Compound & Theory & Remark & Result \\
\hline
InSb/In0.0625Al0.875Ga0.0625Sb on GaSb(110) & ML-HSE06 + spin-orbit coupling & this method failed a lab check & barrier height for holes going from InSb to In0.0625Al0.875Ga0.0625Sb 0.69 eV \\
InP/Hg0.375Mg0.625S on GaAs(110) & ML-HSE06 + spin-orbit coupling & this method failed a lab check & barrier height for holes going from InP to Hg0.375Mg0.625S 1.21 eV \\
interface of Al0.6875In0.3125As with Mg0.75Hg0.25Se on InP(001) & ML-HSE06 + spin-orbit coupling & this method failed a lab check & barrier height for holes going from In0.3125Al0.6875As to Hg0.25Mg0.75Se 0.91 eV \\
AlP/Al0.125Ga0.875As on GaAs(110) & ML-HSE06 + spin-orbit coupling & this method failed a lab check & barrier height for holes going from AlP to Al0.125Ga0.875As -0.88 eV \\
Si0.25Ge0.625Sn0.125/Si0.65625Ge0.21875Sn0.125 on Si(001) & ML-HSE06 + spin-orbit coupling & this method failed a lab check & barrier height for holes going from Si0.25Ge0.625Sn0.125 to Si0.65625Ge0.21875Sn0.125 0.41 eV \\
interface of AlP with GaP0.8125As0.1875 on Zn0.875Cd0.125Se(001) & ML-HSE06 + spin-orbit coupling & this method failed a lab check & barrier height for holes going from AlP to GaAs0.1875P0.8125 -0.67 eV \\
interface of InAs with Sn on InSb(001) & ML-HSE06 + spin-orbit coupling & this method failed a lab check & barrier height for holes going from InAs to Sn -0.39 eV \\
interface of GaP0.875As0.125 with Zn0.875Cd0.125S0.5Se0.375Te0.125 on GaAs(001) & ML-HSE06 + spin-orbit coupling & this method failed a lab check & barrier height for holes going from GaAs0.125P0.875 to Zn0.875Cd0.125S0.5Se0.375Te0.125 0.56 eV \\
interface of Ga0.125In0.875As with In0.625Al0.375As0.75Sb0.25 on GaSb(001) & ML-HSE06 + spin-orbit coupling & this method failed a lab check & barrier height for holes going from In0.875Ga0.125As to In0.625Al0.375As0.75Sb0.25 -0.04 eV \\
interface of MgS with Zn0.625Cd0.375S0.8125Se0.1875 on InP(001) & ML-HSE06 + spin-orbit coupling & this method failed a lab check & barrier height for holes going from MgS to Zn0.625Cd0.375S0.8125Se0.1875 -1.13 eV \\
interface of Zn0.1875Cd0.5625Mg0.25S0.9375Te0.0625 with AlSb0.5As0.5 on InAs(001) & ML-HSE06 + spin-orbit coupling & this method failed a lab check & barrier height for holes going from Zn0.1875Cd0.5625Mg0.25S0.9375Te0.0625 to AlAs0.5Sb0.5 -1.19 eV \\
interface of Ga0.875Al0.125As with AlP on GaAs(001) & ML-HSE06 + spin-orbit coupling & this method failed a lab check & barrier height for holes going from Al0.125Ga0.875As to AlP 0.86 eV \\
interface of Ga0.1875Al0.8125As with In0.25Al0.25Ga0.5As0.5625Sb0.4375 on InP(001) & ML-HSE06 + spin-orbit coupling & this method failed a lab check & barrier height for holes going from Al0.8125Ga0.1875As to In0.25Al0.25Ga0.5As0.5625Sb0.4375 -0.62 eV \\
interface of Ga0.5In0.5As with Al0.375In0.625As on In0.8125Al0.1875P(001) & ML-HSE06 + spin-orbit coupling & this method failed a lab check & barrier height for holes going from In0.5Ga0.5As to In0.625Al0.375As 0.14 eV \\
interface of InP with Ga0.3125Al0.6875Sb on In0.5Al0.5As0.3125P0.6875(110) & ML-HSE06 + spin-orbit coupling & this method failed a lab check & barrier height for holes going from InP to Al0.6875Ga0.3125Sb -1.11 eV \\
interface of InP0.9375As0.0625 with InP0.75As0.25 on In0.4375Ga0.5625As(001) & ML-HSE06 + spin-orbit coupling & this method failed a lab check & barrier height for holes going from InAs0.0625P0.9375 to InAs0.25P0.75 -0.13 eV \\
AlAs0.6875Sb0.3125/In0.25Al0.75Sb on AlAs0.125Sb0.875(001) & ML-HSE06 + spin-orbit coupling & this method failed a lab check & barrier height for holes going from AlAs0.6875Sb0.3125 to In0.25Al0.75Sb -0.40 eV \\
interface of Ga0.5In0.5P with GaP0.875As0.125 on InAs(110) & ML-HSE06 + spin-orbit coupling & this method failed a lab check & barrier height for holes going from In0.5Ga0.5P to GaAs0.125P0.875 -0.21 eV \\
interface of Al0.125Ga0.875As0.375Sb0.625 with Si0.0625Ge0.875Sn0.0625 on In0.5Al0.5As(001) & ML-HSE06 + spin-orbit coupling & this method failed a lab check & barrier height for holes going from Al0.125Ga0.875As0.375Sb0.625 to Si0.0625Ge0.875Sn0.0625 -0.20 eV \\
interface of In0.25Al0.75As0.6875Sb0.3125 with GaSb0.375As0.625 on GaSb(001) & ML-HSE06 + spin-orbit coupling & this method failed a lab check & barrier height for holes going from In0.25Al0.75As0.6875Sb0.3125 to GaAs0.625Sb0.375 -0.44 eV \\
interface of Ge0.59375Si0.40625 with Ge0.96875Si0.03125 on Si(110) & ML-HSE06 + spin-orbit coupling & this method failed a lab check & barrier height for holes going from Si0.40625Ge0.59375 to Si0.03125Ge0.96875 -0.40 eV \\
interface of Ga0.5625In0.4375As with GaSb0.6875P0.3125 on Si0.40625Ge0.59375(110) & ML-HSE06 + spin-orbit coupling & this method failed a lab check & barrier height for holes going from In0.4375Ga0.5625As to GaP0.3125Sb0.6875 -0.55 eV \\
Al0.5Ga0.5P/ZnS0.75Se0.25 on GaAs(001) & ML-HSE06 + spin-orbit coupling & this method failed a lab check & barrier height for holes going from Al0.5Ga0.5P to ZnS0.75Se0.25 0.60 eV \\
interface of In0.375Ga0.625As0.6875Sb0.3125 with AlSb0.875As0.125 on GaSb(001) & ML-HSE06 + spin-orbit coupling & this method failed a lab check & barrier height for holes going from In0.375Ga0.625As0.6875Sb0.3125 to AlAs0.125Sb0.875 0.27 eV \\